| crystal | space group | system | method | remark | result |
|---|---|---|---|---|---|
| amorphous Fe76B17Cr7 | - | - | ML-DFT (r2SCAN) | a learned potential made the glass | density (d) 7.32 g/cm^3 |
| cubic C4PbSi3 | P-43m | - | ML-DFT (r2SCAN) | - | estimated band gap 1.45 eV |
| tetragonal SbSe4SnTeTl2 | P4mm | - | ML-r²SCAN+rVV10 | - | heat of formation -0.35 eV/atom |
| monoclinic Co2FeO6Sn2 | C2/m | for T = 300 K | ML-r²SCAN+U+rVV10 | - | lattice thermal conductivity without isotope scattering 6.5 W/m·K |
| amorphous Si0.554B0.446:H (35 at.% H, 1.761 g/cm3) | - | - | ML-r²SCAN+rVV10 | a learned potential made the glass | ΔE_f 0.13 eV/atom |
| amorphous hafnium yttrium lanthanum oxide (Y/(Hf+Y+La) = 0.14, La/(Hf+Y+La) = 0.08) | - | - | ML-r²SCAN+rVV10 | a learned potential made the glass | ΔE_f -3.77 eV/atom |
| triclinic C12H14Cl4O4 | P-1 | - | ML-r²SCAN+rVV10 | - | heat of formation -0.34 eV/atom |
| Na in Au at 900 K | - | - | ML-DFT (r2SCAN) | - | grain-boundary segregation free energy ΔG_seg -0.22 eV |
| cubic CdF2(111) with a cubic ZrC(100) overlayer | - | - | ML-r²SCAN+rVV10 with HSE06 band edges | this method failed a lab check | n-type barrier height 0.28 eV |
| amorphous IGTO (In:Ga:Sn = 60:22:18) | - | - | ML-r²SCAN+rVV10 | a learned potential made the glass | density (d) 6.53 g/cm^3 |
| I-42d CuGaS2(110) on I4/mcm Co2B(101), fit 2 | - | - | ML-r²SCAN+rVV10 | this method failed a lab check | separation work 2.00 J m⁻² |
| (105)-oriented tetragonal P2Pd2Pr surface | I4/mmm | - | ML-DFT (r2SCAN) | - | specific surface energy 1.03 J m⁻² |
| tetragonal Ba2ZnN2(110) with a rhombohedral Bi(01-12) overlayer, fit 4 | - | - | ML-r²SCAN+rVV10 with HSE06 band edges | this method failed a lab check | n-type barrier height 0.15 eV |
| orthorhombic IrMg2Sc3 | Cmmm | - | ML-DFT (r2SCAN) | - | elastic shear modulus 34.9 GPa |
| Li4ThTe4 | Imm2 | (110) surface | ML-r²SCAN+rVV10 | - | ionisation energy 5.31 eV |
| Sn4Se7 | C2 | - | ML-DFT (r2SCAN) | - | m_e* 0.54 m_0 |